Estimates for ideal, clean interfaces

Calculations on δ-Ni2Si (001) deposited on orthorhombic Pt2Ge3 (100) with ML-r²SCAN+rVV10 yield a work of separation per unit area of 3.12 J/m2.
With ML-r²SCAN+rVV10, we obtain for tetragonal AlGaAs2 (001) [zincblende (100)] deposited on tetragonal lanthanum oxyfluoride (001) a work of separation per unit area of 0.94 J/m2.
Calculations on cubic PtSn2 (110) deposited on rhombohedral Ca2AsI (10-14) with ML-r²SCAN+rVV10 (remark: this method failed a lab check: work of separation) yield a work of separation per unit area of 0.71 J/m2.
With ML-r²SCAN+rVV10, we obtain for the MnP-structured palladium monosilicide (011)–cobalt (0001) interface (remark: this method has passed no lab check, and failed one on pairs that react) an interface separation energy of 3.3 J/m2.
With ML-r²SCAN+rVV10, we obtain for orthorhombic iridium monosilicide (010) deposited on hexagonal Nb4AlC3 (0001) a work of separation per unit area of 4.83 J/m2.
Calculations on cubic ZrRu (110) deposited on cubic Laves phase PrPt2 (110) with ML-r²SCAN+rVV10 yield a work of separation per unit area of 3.58 J/m2.
With ML-r²SCAN+rVV10, we obtain for Pm-3m HoRh(100) on Immm LiC(011) (remark: this method failed a lab check: work of separation) a work of separation per unit area of 1.68 J/m2.
Calculations on D03 triiron aluminide (110) deposited on orthorhombic PtGeSe (010) with ML-r²SCAN+rVV10 (remark: this method failed a lab check: work of separation) yield a work of separation per unit area of 2.07 J/m2.
With ML-r²SCAN+rVV10, we obtain for antiperovskite Ti3InN (110) deposited on hexagonal tantalum disilicide (10-10) a work of separation per unit area of 4.37 J/m2.
Calculations on Ga(010) on LiCl(001) (rock salt structure) with ML-r²SCAN+rVV10 (remark: this method failed a lab check: a work of adhesion's change between two substrates) yield an interface separation energy of 0.26 J/m2.
Calculations on orthorhombic Zr2Se (010) deposited on hexagonal LaZn5 (10-10) with ML-r²SCAN+rVV10 yield a work of separation per unit area of 2.46 J/m2.
With ML-r²SCAN+rVV10, we obtain for Pm-3n Mo3Si(111) on Fm-3m K2Te(111) (remark: this method failed a lab check: work of separation) a work of separation per unit area of 0.81 J/m2.
With ML-r²SCAN+rVV10, we obtain for tetragonal TiGa3 (001) deposited on B2 VTc (111) a work of separation per unit area of 4.3 J/m2.
Calculations on cubic LuPd (110) deposited on tetragonal tin dioxide (101) with ML-r²SCAN+rVV10 (remark: this method failed a lab check: work of separation) yield a work of separation per unit area of 3.49 J/m2.
With ML-r²SCAN+rVV10, we obtain for Sb(0001) on MgF2(100) (rutile structure) (remark: this method failed a lab check: a work of adhesion's change between two substrates) an interface separation energy of 0.21 J/m2.
With ML-r²SCAN+rVV10, we obtain for L-Mg2NF (101) deposited on cubic lead sulfide (111) a work of separation per unit area of 0.46 J/m2.